formula; theory; remark; result
InxGa1−xP (x = 0.3125)/In0.625Ga0.375As0.75P0.25 heterojunction on Ge(110); ML-HSE06+SOC; this method failed a lab check; valence-band edge of In0.3125Ga0.6875P above that of In0.625Ga0.375As0.75P0.25 -0.58 eV
In0.375Ga0.625P0.125Sb0.875/In0.4375Al0.5625Sb on In0.625Al0.375As(001); ML-HSE06+SOC; this method failed a lab check; valence-band edge of In0.375Ga0.625P0.125Sb0.875 above that of In0.4375Al0.5625Sb 0.11 eV
In0.625Ga0.375As0.6875P0.3125/In0.625Al0.375As0.875P0.125 on GaSb(001); ML-HSE06+SOC; this method failed a lab check; valence-band edge of In0.625Ga0.375As0.6875P0.3125 above that of In0.625Al0.375As0.875P0.125 0.16 eV
Si0.5625Ge0.40625Sn0.03125/AlxGa1−xAs (x = 0.5625) heterojunction on GaAs(001); ML-HSE06+SOC; this method failed a lab check; valence-band edge of Si0.5625Ge0.40625Sn0.03125 above that of Al0.5625Ga0.4375As 0.51 eV